Learned estimates of DFT results (not simulated directly):

Q: What does ML-r²SCAN+rVV10 give for monoclinic LaSc5Sb6 (C2/m)?
A: The absorption cross section per particle volume (C_abs/V) for a small sphere immersed in water, 400 to 700 nm is 13 μm²/μm³.